Surrogate-model predictions

compound  symmetry  case  functional  remark  result
theta-Al2O3  -  Sc–As complex (Sc_{Al}–As_{Al})  surrogate HSE06 hybrid DFT  shallow levels aren't counted  (0/+) charge transition level above the VBM 3.21 eV
monoclinic ZrO2  P21/c  H–C complex (H_{i}–C_{i})  estimated HSE06 hybrid DFT  shallow levels aren't counted  (+/3+) charge transition level above the VBM 2.62 eV
TiN  -  diffusion of the Zr_{N}-V_{N} complex  ML-predicted r2SCAN meta-GGA  -  migration barrier 3.76 eV
alpha-quartz GeO2  P3121  La on Ge's site next to a vacancy of Ge  ML-HSE06 hybrid DFT  shallow levels aren't counted  (2-/-) charge transition level above the VBM 3.85 eV
β-Si3N4  P63/m  P on N's site next to P on N's site  surrogate HSE06 hybrid DFT  -  E_bind (neutral defects, isolated defects minus complex) 0.07 eV
4H-SiC  -  Ti–Se complex (Ti_{Si}–Se_{C})  surrogate HSE06 hybrid DFT  shallow levels aren't counted  (+/2+) charge transition level above the VBM 1.86 eV
ordered Hf0.5Zr0.5O2  Pc  Ti–Sr complex (Ti_{Hf}–Sr_{Hf}), chemically ordered alloy  surrogate HSE06 hybrid DFT  shallow levels aren't counted  (2-/0) charge transition level below the CBM 4.22 eV
AlN  -  vacancy–Cd complex (V_{Al}–Cd_{Al})  ML-predicted HSE06 hybrid DFT  -  E_bind (Cd_{Al}′ + V_{Al}′ → (Cd_{Al}-V_{Al})′′, isolated defects minus complex) -0.19 eV
BN  F-43m  Cu hopping between interstitial positions, zinc-blende, q=0  surrogate HSE06 hybrid DFT  -  migration barrier 0.66 eV
monoclinic HfO2  -  N–I complex (N_{O}–I_{O})  surrogate HSE06 hybrid DFT  shallow levels aren't counted  (4+/6+) charge transition level above the VBM 0.74 eV
α-quartz SiO2  P3221  As on Si's site next to Cu on Si's site  estimated HSE06 hybrid DFT  shallow levels aren't counted  (4-/2-) charge transition level below the CBM 1.24 eV
WS2  P63/mmc  Mo hopping between interstitial positions, bulk 2H, q=+2  ML-r2SCAN meta-GGA  -  migration barrier 1.16 eV
GaN  -  Te–Si complex (Te_{N}–Si_{Ga})  ML-predicted HSE06 hybrid DFT  -  E_bind (neutral defects, isolated defects minus complex) -0.61 eV
2H-MoS2  P63/mmc  interstitial Cr next to interstitial Li  ML-HSE06 hybrid DFT  -  E_bind (Cr_{i}•• + Li_{i}• → (Cr_{i}-Li_{i})•••, isolated defects minus complex) -0.63 eV
GaAs  -  F–Mg complex (F_{i}–Mg_{Ga})  ML-HSE06 hybrid DFT  shallow levels aren't counted  (2-/0) charge transition level above the VBM 0.57 eV
Cu2O  Pn-3m  Cr migration by the interstitial mechanism, cuprite, charge +2  ML-r2SCAN meta-GGA  -  migration barrier 0.6 eV